Values estimated by a neural network.

crystal & symmetry & functional & reflectance at 650 nm [%] \\
\hline
rhombohedral Y$_{21}$In$_{5}$Ag$_{4}$ & R$\bar{3}$ & ML-r²SCAN & 56.3 \\
monoclinic Nb$_{7}$Al$_{6}$Fe$_{4}$Si$_{8}$B$_{2}$ & P2$_{1}$/c & ML-r²SCAN & 50.0 \\
tetragonal YIrAl$_{5}$ & P4/mmm & ML-r²SCAN & 53.0 \\
monoclinic ordered Sr$_{2}$Al$_{2.25}$Ga$_{0.75}$ZnPt$_{3}$ & Pm & ML-r²SCAN & 62.1 \\
tetragonal LaIr$_{2}$GaGe & P4/nmm & ML-r²SCAN & 49.3 \\
tetragonal Ba$_{2}$RhPtGe & P4/nmm & ML-r²SCAN & 38.6 \\
Ce2Y4Ge4Pd5 & P21/m & ML-r²SCAN & 48.1 \\
Ca4Mg3MnNi6 & P4mm & ML-r²SCAN & 60.8 \\
orthorhombic Sc$_{3}$Rh$_{2}$Zn$_{9}$ & Immm & ML-r²SCAN & 64.3 \\
triclinic Ba$_{3}$Ga$_{4}$As$_{2}$Au$_{6}$ & P1 & ML-r²SCAN & 52.7 \\
Nb3In3V & Fd-3m & ML-r²SCAN & 54.0 \\
orthorhombic Sn$_{2}$PdPtGe$_{4}$ & Amm2 & ML-r²SCAN & 63.1 \\